Surrogate-model predictions

| crystal | symmetry | case | method | migration barrier [eV] |
|---|---|---|---|---|
| AlAs (aluminium arsenide) | F-43m, no. 216 | Zr interstitial migration, zinc-blende, q = +4 | surrogate HSE06 | 2.14 |
| LaAlO3 | R-3c | Cl migration by the interstitial mechanism, rhombohedral, charge +3 | ML-predicted HSE06 | 2.12 |
| Si (elemental silicon) | Fd-3m, no. 227 | vanadium interstitial migration, diamond-cubic, q = -1 | surrogate r2SCAN | 1.38 |
| SnO (stannous oxide) | P4/nmm, no. 129 | Si interstitial migration, tetragonal, q = -2 | ML-predicted r2SCAN | 0.85 |
| HfSiO4 (hafnium orthosilicate) | I4_1/amd, no. 141 | Se interstitial migration, zircon-type, q = +2 | ML-predicted r2SCAN | 0.96 |
| Sc2O3 (scandium(III) oxide) | Ia-3, no. 206 | V_Sc-mediated Re_Sc diffusion, bixbyite, q = +1 | ML-predicted r2SCAN | 3.49 |
| GeO2 | P3121 | Cd migration by the interstitial mechanism, α-quartz, charge +2 | ML-estimated HSE06 | 0.26 |
| BN (boron nitride) | F-43m, no. 216 | Pt interstitial migration, zinc-blende, q = +1 | surrogate r2SCAN | 1.45 |
| GaSb | F-43m | Hf migration by the vacancy mechanism, zinc-blende, on Ga's site, paired with a vacancy of Ga, charge +4 | ML-predicted HSE06 | 1.93 |
| BeO | P63mc | Sr migration by the vacancy mechanism, wurtzite, on Be's site, paired with a vacancy of Be, charge -2 | surrogate HSE06 | 2.36 |
| ZnTe | F-43m | Sr migration by the vacancy mechanism, zinc-blende, on Zn's site, paired with a vacancy of Zn, charge -2 | surrogate HSE06 | 1.66 |
| TaC (tantalum monocarbide) | Fm-3m, no. 225 | V_Ta-mediated Na_Ta diffusion, rock-salt | ML-predicted r2SCAN | 4.59 |